{"formula": "glassy Ba0.51Si0.39Ti0.1O1.49", "xc": "ML-r2SCAN+rVV10", "remark": "a learned potential made the glass", "cation coordination number (mean)": 5.84}
{"formula": "glassy La0.67Nb0.24Ti0.09O1.785", "xc": "ML-r2SCAN+rVV10", "remark": "a learned potential made the glass", "cation coordination number (mean)": 6.60}
{"formula": "amorphous Si88Sr12 oxide", "xc": "ML-r2SCAN+rVV10", "remark": "a learned potential made the glass", "cation coordination number (mean)": 4.27}
{"formula": "glassy La0.42W0.39Ti0.19O2.18", "xc": "ML-r2SCAN+rVV10", "remark": "a learned potential made the glass", "cation coordination number (mean)": 6.17}
{"formula": "glassy Sn0.66W0.22Ga0.12O2.16", "xc": "ML-r2SCAN+rVV10", "remark": "a learned potential made the glass", "cation coordination number (mean)": 5.58}
{"formula": "glassy Mg0.8In0.2O1.1", "xc": "ML-r2SCAN+rVV10", "remark": "a learned potential made the glass", "cation coordination number (mean)": 4.82}
{"formula": "amorphous Sn42Si28Ga17Cu13 oxide", "xc": "ML-r2SCAN+rVV10", "remark": "a learned potential made the glass", "cation coordination number (mean)": 4.91}
{"formula": "amorphous Mg66Zn18Cu16 oxide", "xc": "ML-r2SCAN+rVV10", "remark": "a learned potential made the glass", "cation coordination number (mean)": 4.49}
{"formula": "glassy Y0.82La0.12Si0.06O1.53", "xc": "ML-r2SCAN+rVV10", "remark": "a learned potential made the glass", "cation coordination number (mean)": 6.04}
{"formula": "amorphous Ta74Y26 oxide", "xc": "ML-r2SCAN+rVV10", "remark": "a learned potential made the glass", "cation coordination number (mean)": 6.04}
{"formula": "glassy Si0.83Ta0.17O2.085", "xc": "ML-r2SCAN+rVV10", "remark": "a learned potential made the glass", "cation coordination number (mean)": 4.19}
{"formula": "amorphous Zn43Sn26Si20Ge11 oxide", "xc": "ML-r2SCAN+rVV10", "remark": "a learned potential made the glass", "cation coordination number (mean)": 4.66}
{"formula": "amorphous Hf51Al49 oxynitride with 11% N", "xc": "ML-r2SCAN+rVV10", "remark": "a learned potential made the glass", "cation coordination number (mean)": 5.42}
{"formula": "glassy Zr0.62Ge0.22Nb0.16O2.08", "xc": "ML-r2SCAN+rVV10", "remark": "a learned potential made the glass", "cation coordination number (mean)": 5.94}
{"formula": "glassy Ta0.73Na0.27O1.96", "xc": "ML-r2SCAN+rVV10", "remark": "a learned potential made the glass", "cation coordination number (mean)": 5.71}
{"formula": "glassy Zr0.43W0.3Bi0.27O2.165", "xc": "ML-r2SCAN+rVV10", "remark": "a learned potential made the glass", "cation coordination number (mean)": 5.78}
{"formula": "amorphous Si92Al8 oxynitride with 20% N", "xc": "ML-r2SCAN+rVV10", "remark": "a learned potential made the glass", "cation coordination number (mean)": 3.99}
{"formula": "amorphous Zr37Ni27Fe26Nb10 oxide", "xc": "ML-r2SCAN+rVV10", "remark": "a learned potential made the glass", "cation coordination number (mean)": 5.65}
{"formula": "amorphous W71Mo29 oxide", "xc": "ML-r2SCAN+rVV10", "remark": "a learned potential made the glass", "cation coordination number (mean)": 5.14}
{"formula": "amorphous Co66Zr34 oxide", "xc": "ML-r2SCAN+rVV10", "remark": "a learned potential made the glass", "cation coordination number (mean)": 5.38}
{"formula": "glassy HfAlOxNy (Hf:Al = 88:12, O:N = 69:31)", "xc": "ML-r2SCAN+rVV10", "remark": "a learned potential made the glass", "cation coordination number (mean)": 5.90}
{"formula": "amorphous In43Sn40Ni17 oxide", "xc": "ML-r2SCAN+rVV10", "remark": "a learned potential made the glass", "cation coordination number (mean)": 5.64}
{"formula": "glassy Y0.56Ta0.22Si0.12Hf0.1O1.83", "xc": "ML-r2SCAN+rVV10", "remark": "a learned potential made the glass", "cation coordination number (mean)": 6.16}
{"formula": "amorphous Si51Sr26Mo23 oxynitride with 19% N", "xc": "ML-r2SCAN+rVV10", "remark": "a learned potential made the glass", "cation coordination number (mean)": 5.05}